A machine-learned model estimated all of the following values to approximate the stated functional; they are not calculations or measurements. Some random noise has been added.

The ML-hybrid DFT (HSE06) number for the E_b (neutral pair from neutral constituents, energy cost of separating the pair) of a vacancy of O next to As on O's site in wurtzite BeO (P63mc) is 3.5 eV.
With exchange and correlation described by ML-hybrid DFT (HSE06), the binding energy of the complex (neutral defects, positive means attraction) for a pair made of interstitial F and interstitial Fe in zincblende silicon carbide is 2.4 eV.
For the pairing energy (positive means attraction) for neutral defects for the Alᵢ–Feᵢ complex in tetragonal strontium titanium trioxide, the ML-hybrid DFT (HSE06) value is about 1.1 eV.
Here the pair stabilization energy (energy saved by combining two neutral defects into a neutral complex) for the sulfur adatom adjacent to nitrogen at a site normally held by S in molybdenum disulfide monolayer is given by ML-hybrid DFT (HSE06) as 1.30 eV.
Note on P on B's site next to interstitial H in BN (F-43m): binding energy (positive if they attract) (between neutral defects) with ML-hybrid DFT (HSE06) is 1.7 eV.
What does ML-hybrid DFT (HSE06) give for the binding energy (positive if they attract) (between neutral defects) of a Re substitutional on Zn complexed with a F substitutional on Se in zinc-blende ZnSe (F-43m)? 0.03 eV.
Result for Na in an interstitial position paired with the B self-interstitial in cubic boron arsenide, ML-hybrid DFT (HSE06) level, binding energy E_b (positive if bound) for neutral defects: 1.2 eV.
Evaluating the association energy (neutral pair from neutral constituents, isolated defects minus complex) for Pd in an interstitial position adjacent to vanadium in an interstitial position in rutile germanium oxide with ML-hybrid DFT (HSE06) gives about 1.8 eV.
According to ML-hybrid DFT (HSE06), the pairing energy (neutral pair from neutral constituents, positive = bound) for a manganese interstitial next to a zinc interstitial in ceria (CeO₂) equals 1.3 eV.
This section concerns a hydrogen–niobium defect pair (H_Se–Nb_i) in 2H-Se2W, whose Eb (energy released on pairing) for neutral defects in ML-hybrid DFT (HSE06) is 2.9 eV.
